Estimated by a model fitted to DFT

compound; symmetry; case; method; remark; result
monoclinic HfO2; P2_1/c; vanadium interstitial defect complexed with oxygen-site carbon; ML-predicted HSE06; shallow levels aren't counted; (+/0) charge transition level above the VBM 3.38 eV
α-Al2O3; -; Cu at a site normally held by Al as a nearest neighbour of one F atom in place of a host O atom; ML-HSE06; -; neutral complex dissociation energy 7.63 eV